Neural-network predictions for materials that may not exist (not simulated directly)

K2Cr2US6 (space group C2/m, #12), Ta_U, in the growth that favours it most / ML-r²SCAN+rVV10 with HSE06 band edges (remark: further charges may be stable) / formation energy with Fermi level in mid gap 0.65 eV
Cd3Zn2TeS4 (space group C2, #5) / ML-r²SCAN / formation energy -0.78 eV/atom